Estimated by a model fitted to DFT

Compound, Symmetry, Case, Theory, Remark, Result
polar orthorhombic HfO2, -, "migration of the chromium interstitial, 1+ charge state", estimated HSE06 hybrid DFT, -, migration barrier 2.74 eV
alpha-Al2O3, -, (C_O + Be_Al) complex, ML-estimated HSE06 hybrid DFT, -, binding energy (positive if they attract) (Be_Al(-1) + C_O(-1) → Be_Al–C_O(-2)) -0.66 eV
ZrHfO4, "Pc, no. 7", "(Sr_Hf + In_Hf) complex, an ordered alloy", surrogate HSE06 hybrid DFT, shallow levels aren't counted, transition level above valence band (0/-1) 0.84 eV
zinc-blende SiGe, -, "(O_i + Lu_Si) complex, an ordered alloy", ML-predicted HSE06 hybrid DFT, -, binding energy (positive if they attract) (between neutral defects) 0.53 eV
ZnTe, F-43m, "Fe migration by the interstitial mechanism, zinc-blende, charge +2", surrogate HSE06 hybrid DFT, -, migration barrier 0.67 eV
monoclinic Ga2O3, -, (Cr_i + C_O) complex, ML-HSE06 hybrid DFT, shallow levels aren't counted, transition level above valence band (+1/0) 2.83 eV
monoclinic ZrO2, -, (Hf_Zr + As_O) complex, ML-estimated HSE06 hybrid DFT, shallow levels aren't counted, transition level above valence band (+3/+2) 2.12 eV
zinc-blende AlAs, "F-43m, no. 216", (W_Al + C_As) complex, estimated HSE06 hybrid DFT, shallow levels aren't counted, transition level above valence band (+2/+1) 0.67 eV
hexagonal BN, -, (Ni_i + Ge_B) complex, ML-HSE06 hybrid DFT, -, binding energy (positive if they attract) (Fermi level at the conduction band's bottom) 0.76 eV
bixbyite In2O3, "Ia-3, no. 206", (N_O + K_In) complex, surrogate HSE06 hybrid DFT, shallow levels aren't counted, transition level above valence band (+3/+2) 1.15 eV
wurtzite ZnO, -, (Li_i + Sn_Zn) complex, surrogate HSE06 hybrid DFT, shallow levels aren't counted, transition level below conduction band (+3/+1) 0.61 eV
β-Si3N4, -, "migration of the niobium interstitial, 2+ charge state", ML-predicted HSE06 hybrid DFT, -, migration barrier 1.27 eV